{"formula": "La₃₆Mo₅TeO₇₂", "sg": "P1̄, #2", "xc": "ML-DFT-HSE06", "electronic contribution to the dielectric constant": 4.11}
{"formula": "KMgP₃O₉", "sg": "P6̄c2, #188", "case": "fluorine-for-oxygen substitution", "xc": "ML-r²SCAN with HSE06 band edges", "remark": "further charges may be stable", "ε(+1/0) − E_v [eV]": 4.11}
{"formula": "Cu₃Sn (100) on top of BAsO₄ (100)", "xc": "ML-r²SCAN+rVV10", "remark": "this method failed a lab check", "interfacial work of separation [J m-2]": 0.36}
{"formula": "ZnS0.1875Te0.8125/GaAs0.5Sb0.5 on GaAs(110)", "xc": "ML-HSE06+SOC", "remark": "this method failed a lab check", "band offset VBM(first layer) − VBM(second layer) [eV]": -0.57}
{"formula": "magnesium titanate", "sg": "R3̄, #148", "case": "nitrogen-for-oxygen substitution", "xc": "ML-r²SCAN with HSE06 band edges", "remark": "further charges may be stable", "ε(0/−1) − E_v [eV]": 2.23}
{"formula": "monolayer WS2 on CoSi2(111)", "xc": "ML-r²SCAN+rVV10 with HSE06 band edges", "remark": "this method failed a lab check", "n-SBH [eV]": 1.32}
{"formula": "Mo6Ga", "sg": "R-3m", "case": "(11-20) surface", "xc": "ML-DFT-r2SCAN", "work function φ [eV]": 4.66}
{"formula": "Mg₁₄NiSn", "sg": "C2/m, #12", "case": "single Mg ↔ Sn site swap, charge: 0", "xc": "ML-DFT-r2SCAN", "total energy change on exchanging the positions of two nearby atoms [eV]": 0.22}